{"compound": "1L-PdS₂ on a ZrC(100) electrode", "method": "ML-r2SCAN+rVV10 with HSE06 band edges", "remark": "this method failed a lab check", "n-SBH [eV]": 0.5}
{"compound": "1L-α-In₂Se₃ (octahedral In down) on a Ti(0001) electrode", "method": "ML-r2SCAN+rVV10 with HSE06 band edges", "remark": "this method failed a lab check", "n-SBH [eV]": 0.5}